Estimates, from a fitted model

# ML-estimated electron work function [electronvolts]; ML-estimated bulk modulus [GPa]
Tb0.8La0.2B6 = 3.60 171
CH5P2SnCl3 = 4.85 11.4
Ce2Mg = 2.99 26.5
Nb3.68Ge0.32 = 4.25 181
La0.46Sr0.54B6 = 2.63 170
Hf4In3P7O30 = 5.56 85
Bi0.3Se2Sn0.7Tl = 4.90 31.1
ZrS0.58Se1.42 = 5.28 36.8
Nb3In2P2Pt10 = 4.78 220
Bi14Se9S12 = 5.31 41.5
GaTa2Te4 (P2_1/c, #14) = 4.42 49.6
La0.81Sr0.19B6 = 2.52 169
CeSi6 = 4.22 98
NdW6 = 3.13 224
Sr3Y6ZrSe14 = 4.18 58
CuEu = 2.87 30.7